Surrogate-model predictions

1. tetragonal CoGa3(111)/orthorhombic GeSe(100): estimated r2SCAN+rVV10 (remark: this method failed a lab check: work of separation) W_sep 0.89 J m-2
2. bcc W(110)/cubic SiC2N4(110): estimated r2SCAN+rVV10 (remark: this method failed a lab check: work of separation) W_sep 1.13 J m-2
3. bcc Ra(110)/L12 VIr3(100): estimated r2SCAN+rVV10 W_sep 2.48 J m-2
4. cubic LaRh2(100)/tetragonal ZrO2(100): estimated r2SCAN+rVV10 (remark: this method failed a lab check: work of separation) W_sep 1.91 J m-2
5. rhombohedral CdCl2(0001)/cubic ScPtSb(100): estimated r2SCAN+rVV10 W_sep 0.38 J m-2
6. Ca(111) on MgSiN2(100) (β-NaFeO2 type): estimated r2SCAN+rVV10 (remark: this method failed its lab check) W_sep 1.98 J m-2
7. tetragonal Fe2B(001)/scheelite CaWO4(001): estimated r2SCAN+rVV10 (remark: this method failed a lab check: work of separation) W_sep 1.44 J m-2
8. Pca21 ZrO2(210) on P3121 GeO2(10-10): estimated r2SCAN+rVV10 W_sep 3.02 J m-2
9. fcc Pb(110)/cubic TiW(100) [bcc (100)]: estimated r2SCAN+rVV10 W_sep 2.44 J m-2
10. Fm-3m Rh(111) on Fd-3m Pd13Te3(111): estimated r2SCAN+rVV10 W_sep 3.22 J m-2
11. cubic RbCl(110)/cubic ScAuSn(110): estimated r2SCAN+rVV10 W_sep 0.79 J m-2
12. orthorhombic BiTi8O7(010)/cubic GeTe(100): estimated r2SCAN+rVV10 (remark: this method failed a lab check: work of separation) W_sep 0.92 J m-2